ML-DFT-r2SCAN gives an amorphous SiO2–HfO2 dielectric stack incorporating a layer of Rb–Gd–O with cation fractions of 75% Rb and 25% Gd (remark: a learned potential made the glass; this method failed a lab check; the HfO2 is largely crystalline) a threshold voltage shift ΔVth of -1.721 V.

ML-DFT-r2SCAN gives an amorphous SiO2–HfO2 dielectric stack incorporating a layer of Lu–Al–O with cation fractions of 75% Lu and 25% Al (remark: a learned potential made the glass; this method failed a lab check; the HfO2 is largely crystalline) a threshold voltage shift ΔVth of -0.175 V.

ML-DFT-r2SCAN predicts that an amorphous SiO2–HfO2 dielectric stack incorporating a layer of Zr–Dy–O with cation fractions of 75% Zr and 25% Dy (remark: a learned potential made the glass; this method failed a lab check; the HfO2 is largely crystalline) has a threshold voltage shift ΔVth of -0.156 V.

ML-DFT-r2SCAN gives an amorphous SiO2–HfO2 dielectric stack incorporating a layer of B–Ge–O with cation fractions of 50% B and 50% Ge (remark: a learned potential made the glass; this method failed a lab check; the HfO2 is largely crystalline) a threshold voltage shift ΔVth of -0.146 V.

ML-DFT-r2SCAN predicts that an amorphous SiO2–HfO2 dielectric stack incorporating a layer of Sr–Ag–O with cation fractions of 75% Sr and 25% Ag (remark: a learned potential made the glass; this method failed a lab check; the HfO2 is largely crystalline) has a threshold voltage shift ΔVth of -1.247 V.

ML-DFT-r2SCAN gives amorphous SiO2/HfO2 with a dipole layer of Ra oxide (remark: a learned potential made the glass; this method failed a lab check; the HfO2 is largely crystalline) a threshold voltage shift ΔVth of -1.120 V.

ML-DFT-r2SCAN predicts that amorphous SiO2/HfO2 with an oxide layer of 75% W and 25% Ti (remark: a learned potential made the glass; this method failed a lab check; the HfO2 is largely crystalline) has a threshold voltage shift ΔVth of -0.191 V.

ML-DFT-r2SCAN gives an amorphous SiO2–HfO2 dielectric stack incorporating a layer of B–La–O with cation fractions of 50% B and 50% La (remark: a learned potential made the glass; this method failed a lab check; the HfO2 is largely crystalline) a threshold voltage shift ΔVth of -0.466 V.

ML-DFT-r2SCAN predicts that the amorphous SiO2/HfO2 interface with 3.6×10¹⁴ cations per cm² (50% Pa, 50% Ta) added as an oxide layer (remark: a learned potential made the glass; this method failed a lab check; the HfO2 is largely crystalline) has a threshold voltage shift ΔVth of -0.208 V.

ML-DFT-r2SCAN predicts that the amorphous SiO2/HfO2 interface with 3.6×10¹⁴ cations per cm² (50% V, 50% Y) added as an oxide layer (remark: a learned potential made the glass; this method failed a lab check; the HfO2 is largely crystalline) has a threshold voltage shift ΔVth of -0.237 V.

ML-DFT-r2SCAN predicts that amorphous SiO2/HfO2 with an oxide layer of 50% Al and 50% Zr, at 10.9×10¹⁴ cations/cm² (remark: a learned potential made the glass; this method failed a lab check; the HfO2 is largely crystalline) has a threshold voltage shift ΔVth of 0.038 V.

ML-DFT-r2SCAN gives an amorphous SiO2–HfO2 dielectric stack incorporating a layer of V–Sm–O with cation fractions of 75% V and 25% Sm (remark: a learned potential made the glass; this method failed a lab check; the HfO2 is largely crystalline) a threshold voltage shift ΔVth of -0.259 V.

ML-DFT-r2SCAN predicts that amorphous SiO2/HfO2 with an oxide layer of Ga (remark: a learned potential made the glass; this method failed a lab check; the HfO2 is largely crystalline) has a threshold voltage shift ΔVth of 0.134 V.

ML-DFT-r2SCAN predicts that an amorphous SiO2–HfO2 dielectric stack incorporating a layer of P–Sr–O with cation fractions of 50% P and 50% Sr (remark: a learned potential made the glass; this method failed a lab check; the HfO2 is largely crystalline) has a threshold voltage shift ΔVth of -0.692 V.

ML-DFT-r2SCAN predicts that an amorphous SiO2–HfO2 dielectric stack incorporating a layer of Ce–Tc–O with cation fractions of 50% Ce and 50% Tc (remark: a learned potential made the glass; this method failed a lab check; the HfO2 is largely crystalline) has a threshold voltage shift ΔVth of -0.403 V.

ML-DFT-r2SCAN gives an amorphous SiO2–HfO2 dielectric stack incorporating a layer of Tb–P–O with cation fractions of 75% Tb and 25% P (remark: a learned potential made the glass; this method failed a lab check; the HfO2 is largely crystalline) a threshold voltage shift ΔVth of -0.359 V.

ML-DFT-r2SCAN gives amorphous SiO2/HfO2 with an oxide layer of 50% Be and 50% Mg (remark: a learned potential made the glass; this method failed a lab check; the HfO2 is largely crystalline) a threshold voltage shift ΔVth of -0.148 V.

ML-DFT-r2SCAN predicts that amorphous SiO2/HfO2 with an oxide layer of 75% Th and 25% U (remark: a learned potential made the glass; this method failed a lab check; the HfO2 is largely crystalline) has a threshold voltage shift ΔVth of -0.297 V.

ML-DFT-r2SCAN gives an amorphous SiO2–HfO2 dielectric stack incorporating a layer of Nd–Sm–O with cation fractions of 75% Nd and 25% Sm (remark: a learned potential made the glass; this method failed a lab check; the HfO2 is largely crystalline) a threshold voltage shift ΔVth of -0.562 V.

ML-DFT-r2SCAN predicts that an amorphous SiO2–HfO2 dielectric stack incorporating a layer of Dy–V–O with cation fractions of 50% Dy and 50% V (remark: a learned potential made the glass; this method failed a lab check; the HfO2 is largely crystalline) has a threshold voltage shift ΔVth of -0.222 V.

ML-DFT-r2SCAN gives amorphous SiO2/HfO2 with an oxide layer of P (remark: a learned potential made the glass; this method failed a lab check; the HfO2 is largely crystalline) a threshold voltage shift ΔVth of -0.478 V.

ML-DFT-r2SCAN predicts that an amorphous SiO2–HfO2 dielectric stack incorporating a layer of Ga–U–O with cation fractions of 75% Ga and 25% U (remark: a learned potential made the glass; this method failed a lab check; the HfO2 is largely crystalline) has a threshold voltage shift ΔVth of 0.070 V.

ML-DFT-r2SCAN gives an amorphous SiO2–HfO2 dielectric stack incorporating a layer of Cs–Ta–O with cation fractions of 75% Cs and 25% Ta (remark: a learned potential made the glass; this method failed a lab check; the HfO2 is largely crystalline) a threshold voltage shift ΔVth of -1.679 V.

ML-DFT-r2SCAN gives amorphous SiO2/HfO2 with a dipole layer of Ac oxide (remark: a learned potential made the glass; this method failed a lab check; the HfO2 is largely crystalline) a threshold voltage shift ΔVth of -0.599 V.

ML-DFT-r2SCAN predicts that amorphous SiO2/HfO2 with a dipole layer of Ce oxide (3.6×10¹⁴ cations/cm²) (remark: a learned potential made the glass; this method failed a lab check; the HfO2 is largely crystalline) has a threshold voltage shift ΔVth of -0.486 V.

ML-DFT-r2SCAN gives an amorphous SiO2–HfO2 dielectric stack incorporating a layer of Ga–P–O with cation fractions of 50% Ga and 50% P (remark: a learned potential made the glass; this method failed a lab check; the HfO2 is largely crystalline) a threshold voltage shift ΔVth of -0.155 V.

ML-DFT-r2SCAN gives an amorphous SiO2–HfO2 dielectric stack incorporating a layer of Ge–Na–O with cation fractions of 50% Ge and 50% Na (remark: a learned potential made the glass; this method failed a lab check; the HfO2 is largely crystalline) a threshold voltage shift ΔVth of -0.867 V.

ML-DFT-r2SCAN predicts that an amorphous SiO2–HfO2 dielectric stack incorporating a layer of Pa–U–O with cation fractions of 75% Pa and 25% U (remark: a learned potential made the glass; this method failed a lab check; the HfO2 is largely crystalline) has a threshold voltage shift ΔVth of -0.249 V.

ML-DFT-r2SCAN gives an amorphous SiO2–HfO2 dielectric stack incorporating a layer of Pm–Nd–O with cation fractions of 75% Pm and 25% Nd (remark: a learned potential made the glass; this method failed a lab check; the HfO2 is largely crystalline) a threshold voltage shift ΔVth of -0.561 V.

ML-DFT-r2SCAN predicts that an amorphous SiO2–HfO2 dielectric stack incorporating a layer of Tl–Be–O with cation fractions of 75% Tl and 25% Be (remark: a learned potential made the glass; this method failed a lab check; the HfO2 is largely crystalline) has a threshold voltage shift ΔVth of -1.034 V.

ML-DFT-r2SCAN gives an amorphous SiO2–HfO2 dielectric stack incorporating a layer of Sm–Th–O with cation fractions of 50% Sm and 50% Th (remark: a learned potential made the glass; this method failed a lab check; the HfO2 is largely crystalline) a threshold voltage shift ΔVth of -0.426 V.

ML-DFT-r2SCAN gives an amorphous SiO2–HfO2 dielectric stack incorporating a layer of Gd–Pa–O with cation fractions of 75% Gd and 25% Pa (remark: a learned potential made the glass; this method failed a lab check; the HfO2 is largely crystalline) a threshold voltage shift ΔVth of -0.304 V.